Compound & Functional & Remark & Work of interfacial separation per unit area [J m-2] \\
\hline
K(110) on SiO2(0001) (quartz structure) & ML-r2SCAN+rVV10 & this method failed a lab check & 0.19 \\
Os(0001) on Ta2C(0001) (anti-CdI2 structure) & ML-r2SCAN+rVV10 & this method failed a lab check & 6.40 \\
Au (001) in contact with Ti-terminated Ti$_5$Si$_3$ (0001) & ML-r2SCAN+rVV10 & this method failed a lab check & 3.50 \\
Na (110) in contact with rutile-structured GeO$_2$ (101) & ML-r2SCAN+rVV10 & this method failed a lab check & 1.86 \\
Re (0001) in contact with IrSi (011) & ML-r2SCAN+rVV10 & this method failed a lab check & 4.16 \\
TiN (001) in contact with LiGaO$_2$ (010) & ML-r2SCAN+rVV10 & this method failed a lab check & 1.43 \\
CuPd (110) in contact with CaO (110) & ML-r2SCAN+rVV10 & this method failed a lab check & 1.70 \\
Sb (0001) in contact with MoB (110) & ML-r2SCAN+rVV10 & this method failed a lab check & 1.26 \\